Estimated by a model fitted to DFT

compound  symmetry  case  method  result
polar orthorhombic HfO$_2$  Pca2$_1$, no. 29  silicon–copper defect pair ($\mathrm{Si_{Hf}}$–$\mathrm{Cu_{i}}$)  estimated HSE06 hybrid DFT  E$_b$ (Fermi level at the host's own trapped hole's level, positive = bound) 0.71 eV
zincblende SiC  -  hydrogen–sulfur defect pair (HSi–SC)  ML-HSE06 hybrid DFT  E$_b$ ($\mathrm{H_{Si}}^{-1}$ + $\mathrm{S_{C}}^{+2}$ + e⁻ → ($\mathrm{H_{Si}}$–$\mathrm{S_{C}}$)$^{0}$, positive = bound) 3.21 eV
α-Al$_2$O$_3$  -  nickel–scandium defect pair (NiAl–ScAl)  ML-estimated HSE06 hybrid DFT  E$_b$ ($\mathrm{Ni_{Al}}^{+2}$ + $\mathrm{Sc_{Al}}^{0}$ → ($\mathrm{Ni_{Al}}$–$\mathrm{Sc_{Al}}$)$^{+2}$, positive = bound) 0.09 eV
Si-I  -  gold–nitrogen defect pair ($\mathrm{Au_{Si}}$–$\mathrm{N_{i}}$)  surrogate HSE06 hybrid DFT  E$_b$ (E$_F$ = E$_v$ + E$_g$/2, positive = bound) 1.46 eV
β-Ga$_2$O$_3$  C2/m, no. 12  titanium–iron defect pair ($\mathrm{Ti_{Ga}}$–$\mathrm{Fe_{i}}$)  estimated HSE06 hybrid DFT  E$_b$ ($\mathrm{Ti_{Ga}}^{0}$ + $\mathrm{Fe_{i}}^{+1}$ → ($\mathrm{Ti_{Ga}}$–$\mathrm{Fe_{i}}$)$^{+1}$, positive = bound) 0.09 eV
wurtzite GaN  P63mc  Sn on Ga's site next to interstitial Li  ML-HSE06 hybrid DFT  E$_b$ ($\mathrm{Sn_{Ga}}^{+1}$ + $\mathrm{Li_{i}}^{+1}$ → ($\mathrm{Sn_{Ga}}$–$\mathrm{Li_{i}}$)$^{+2}$, positive = bound) -0.45 eV